Machine-learning estimates, not calculations

Compound & Method & Remark & Interfacial work of separation [J m-2] \\
\hline
CuTe(001) deposited on Ta$_3$AlC$_2$(0001) & ML-predicted r2SCAN+rVV10 & - & 1.72 \\
P6222 NbGe2(10-10) on P2/c ZnWO4(010) & ML-predicted r2SCAN+rVV10 & this method failed a lab check: work of separation & 1.36 \\
Sn(100) deposited on NaF(001) (rock salt type) & ML-predicted r2SCAN+rVV10 & this method failed a lab check: a work of adhesion's change between two substrates & 0.25 \\
Nb$_3$Sn(110) deposited on ScPdSb(110) & ML-predicted r2SCAN+rVV10 & this method failed a lab check: work of separation & 3.03 \\
Ti$_3$AlC$_2$(0001) deposited on Rh(100) & ML-predicted r2SCAN+rVV10 & - & 6.21 \\
CoSn(0001) deposited on NdZn(111) & ML-predicted r2SCAN+rVV10 & - & 3.31 \\
P6/mmm YSi2(10-10) on I4/mmm Sr3Ti2O7(001) & ML-predicted r2SCAN+rVV10 & this method failed a lab check: work of separation & 1.41 \\
cubic ZnS(110) deposited on SrSe(100) & ML-predicted r2SCAN+rVV10 & - & 0.34 \\
Ta$_3$S$_2$(010) deposited on AuZn(110) & ML-predicted r2SCAN+rVV10 & - & 0.75 \\
TiW(100) [bcc (100)] deposited on InP(110) & ML-predicted r2SCAN+rVV10 & this method failed a lab check: work of separation & 3.27 \\
LuPd(110) deposited on YH$_2$(110) & ML-predicted r2SCAN+rVV10 & - & 1.65 \\
Pm-3n W(110) on Pm-3n Nb3Te(110) & ML-predicted r2SCAN+rVV10 & - & 5.89 \\